Estimated by a model fitted to DFT

- orthorhombic Zr$_{3}$AlN(001) on top of cubic Ge(111): ML-predicted r2SCAN+rVV10 (remark: this method failed a lab check: work of separation) work per unit area to separate the interface into two free surfaces 2.4 J/m²
- α-V$_{3}$S(110) on top of antiperovskite Ti$_{3}$InN(100): ML-predicted r2SCAN+rVV10 work per unit area to separate the interface into two free surfaces 3.3 J/m²
- wurtz-stannite AgCd$_{2}$GaS$_{4}$(110) on top of antifluorite Li$_{2}$O(111): ML-predicted r2SCAN+rVV10 work per unit area to separate the interface into two free surfaces 0.3 J/m²
- Fm-3m Yb(111) on P63/mcm Zr5Al3C(10-11): ML-predicted r2SCAN+rVV10 work per unit area to separate the interface into two free surfaces 2.1 J/m²
- fluorite-type NiSi$_{2}$(111) on top of monoclinic NbSb$_{2}$(10$\bar{1}$): ML-predicted r2SCAN+rVV10 work per unit area to separate the interface into two free surfaces 1.3 J/m²
- FeB-type ZrGe(001) on top of cubic ZrRu(100): ML-predicted r2SCAN+rVV10 work per unit area to separate the interface into two free surfaces 3.8 J/m²
- W(110)/PbF$_{2}$(111) (fluorite structure) interface: ML-predicted r2SCAN+rVV10 (remark: this method failed a lab check: a work of adhesion's change between two substrates) reversible work per unit area to separate the interface into two free surfaces 1.1 J/m²
- R-3m NaHoS2(0001) on P-3m1 BaMg2As2(0001): ML-predicted r2SCAN+rVV10 work per unit area to separate the interface into two free surfaces 0.6 J/m²
- Fd-3m NdPt2(110) on Fm-3m Cu(110): ML-predicted r2SCAN+rVV10 work per unit area to separate the interface into two free surfaces 3 J/m²
- Pb(111)/ZrO$_{2}$(100) (polar orthorhombic hafnia structure) interface: ML-predicted r2SCAN+rVV10 (remark: this method failed a lab check: a work of adhesion's change between two substrates) reversible work per unit area to separate the interface into two free surfaces 0.4 J/m²
- bcc Ra(100) on top of hexagonal MgB$_{2}$(0001): ML-predicted r2SCAN+rVV10 work per unit area to separate the interface into two free surfaces 2.3 J/m²
- orthorhombic CoGe$_{2}$(201) on top of tetragonal SrMoO$_{4}$(001): ML-predicted r2SCAN+rVV10 (remark: this method failed a lab check: work of separation) work per unit area to separate the interface into two free surfaces 0.5 J/m²
- Pm-3m TmIn3(110) on Pnma NiSi(111): ML-predicted r2SCAN+rVV10 work per unit area to separate the interface into two free surfaces 2.7 J/m²
- I4/mcm W2B(211) on Im-3m Nb(110): ML-predicted r2SCAN+rVV10 work per unit area to separate the interface into two free surfaces 5.7 J/m²
- tetragonal WB(112) on top of tetragonal Ca$_{4}$As$_{2}$O(001): ML-predicted r2SCAN+rVV10 (remark: this method failed a lab check: work of separation) work per unit area to separate the interface into two free surfaces 1.6 J/m²
- pyrochlore Bi$_{2}$Ir$_{2}$O$_{7}$(100) on top of hexagonal BaAg$_{5}$(11$\bar{2}$1): ML-predicted r2SCAN+rVV10 work per unit area to separate the interface into two free surfaces 1.8 J/m²